1. Ac2Zn14Se7S10 in P422: ML-hybrid DFT (HSE06) optical dielectric constant 5.78
2. Y5AlHO4F11 in P-1: ML-DFT (r2SCAN) optical dielectric constant 2.72
3. Ti3In2Co2Sb2Se10 in P21/m: ML-hybrid DFT (HSE06) optical dielectric constant 13.6
4. MgGa4Te7 in P1: ML-HSEsol optical dielectric constant 8.1
5. BaZnCr2Cu4MoO13 in R-3: ML-DFT (r2SCAN) optical dielectric constant 10.4
6. silver chromium disulfide (AgCrS2) in R3m: ML-DFT (r2SCAN) r2SCAN electronic dielectric constant 9.9
7. gallium(III) telluride (Ga2Te3) in Imm2: ML-r2SCAN and r2SCAN+rVV10 optical dielectric constant 9.6
8. Sb2W2O7 in Cmc21: ML-r2SCANh optical dielectric constant 6.62
9. SrBiO(AsO4) in P-1: ML-DFT (r2SCAN) optical dielectric constant 3.64
10. zinc orthostannate (Zn2SnO4) in Imma: ML-r2SCANh optical dielectric constant 3.85
11. LiLa2NbS6 in P21/c: ML-hybrid DFT (HSE06) optical dielectric constant 8.4
12. Mg3ZrO4 in P63/mmc: ML-DFT (r2SCAN) r2SCAN electronic dielectric constant 5.96
13. Cr4SiS8 in R3m: ML-DFT (r2SCAN) r2SCAN electronic dielectric constant 9.2
14. RbBiO2 in R-3m: ML-r2SCAN and r2SCAN+rVV10 optical dielectric constant 4.79
15. La3MoO7 in P212121: ML-r2SCAN+U and HSE06 optical dielectric constant 4.58
16. BaMg4FeNi2BO10 in P21/c: ML-hybrid DFT (HSE06) optical dielectric constant 3.78
17. KAuCO3 in Ibca: ML-hybrid DFT (HSE06) optical dielectric constant 2.98
18. AlGeAs3S4O5 in P-1: ML-DFT (r2SCAN) r2SCAN electronic dielectric constant 4.24
19. ScPaVCd2BO10 in R3: ML-DFT (r2SCAN) r2SCAN electronic dielectric constant 5.21
20. YLaO3 in C2/c: ML-hybrid DFT (HSE06) optical dielectric constant 3.77
21. Bi3Zn2Ta3O14 in R-3m: ML-hybrid DFT (HSE06) optical dielectric constant 5.50
22. C10H8BrNO3 in P21: ML-hybrid DFT (HSE06) optical dielectric constant 2.92
23. Ag2GaAlS4 in I-4: ML-DFT (r2SCAN) r2SCAN electronic dielectric constant 5.74
24. Ca4VO5 in I4/m: ML-r2SCAN+U and HSE06 optical dielectric constant 3.69